According to ML-r2SCAN+rVV10, Cs₁₂Mg₂₁Te₁₀As₂₅ in P4/mnc has an E_coh of 2.97 eV per atom.
At the ML-r2SCAN level, Mg2AlNiAg2Ir4 in P-4m2 shows an E_coh of 4.84 eV per atom.
At the ML-r2SCAN+rVV10 level, BaSr2P3Se6 in P-421m shows an E_coh of 4.00 eV per atom.
According to ML-r2SCAN, Sc₂Ta₃C₄ in C2/m has an E_coh of 7.68 eV per atom.